Please note that all values here are machine-learned estimates of the indicated method's results, not actual calculations or measurements. Some random noise has been added.

In the case of interstitial Ag placed at the Ni5Ga3-on-Si(111) interface (remark: an idealized interface), the interfacial segregation energy (energy at the preferred interface site, taking the semiconductor interior as zero) from estimated r2SCAN is -2.3 eV.
Here the incremental interstitial binding energy for an extra Na atom between lattice sites held at the vacancy-dopant cluster S4V in Si (remark: all defects neutral) is given by estimated HSE06 as 2.70 eV.
Here the trap binding energy (last interstitial only, all species neutral, positive if trapped) for the Ag interstitial held at a single In3V defect in Si is given by estimated HSE06 as 2.4 eV.
Within the estimated HSE06 approximation, the defect binding energy (pair and separate parts all uncharged, positive means bound) for a substitutional Y atom as a nearest neighbour of C at a site normally held by Ge in germanium takes the value about 1.3 eV.
As for a defect pair in Ge with interstitial Hf next to Ni at a site normally held by Ge, the pair binding energy (neutral charge states, negative if unbound) with estimated HSE06 comes out at 2.73 eV.
Result for the interface between Rh(111) and OsO2(101) (rutile structure) containing N at 0.87 monolayer coverage (remark: not checked against measurements), estimated r2SCAN level, relaxed separation work: about 0.3 J/m².
The short answer is that the estimated r2SCAN segregation energy for the amorphous Tm0.7Al0.3O0.91N0.39/SiGe3(001) heterointerface hosting a single B interstitial (remark: an idealized interface; a learned potential made the glass) is about -3.07 eV.
The estimated r2SCAN+rVV10 prediction for the relaxed work of separation (cost per unit area of detaching the film, with the impurity on the more favourable face) of tetragonal zirconia-type HfO2(101) covered first with 4.5 atoms/nm² of H and then with TiN(001) (remark: this method failed a lab check: a work of adhesion's change between two substrates) is 1.4 J/m2.
Modelling the Ta interstitial at the junction of VGe2 (CrSi2 type) and Si(110) (remark: an idealized interface) with estimated r2SCAN, one finds that the dopant segregation energy (positive if the dopant prefers the semiconductor interior to every interface site) is about -2.8 eV.
Note that the estimated r2SCAN relaxed interfacial work of separation for the RuAl(110)/orthorhombic perovskite-type YAlO3(100) interface after the addition of N impurities at 2.6e14 cm⁻² (remark: not checked against measurements) is 1.43 J/m2.
Here the defect-pair binding energy (all species neutral, positive for attraction) for Ga at a site normally held by Zr and the F-on-O substitution side by side in ZrO2 (P21/c) is given by estimated HSE06 as 4.5 eV.
The table lists the estimated HSE06 incremental interstitial binding energy for the Ru interstitial bound to a dopant-vacancy complex of composition SnV in silicon (remark: all defects neutral) as 2.90 eV.
